A fitted model's guesses for real and hypothetical materials

ML-r2SCAN with HSE06's shift run on a-Bi0.55Ta0.38Al0.07O1.88 (remark: a learned potential made the glass; this method failed a lab check) finished: estimated band gap energy by the Tauc method = 3.88 eV
ML-r2SCAN+U and HSE06 run on CaCoRuO6 (#149) finished: ε∞ = 8.2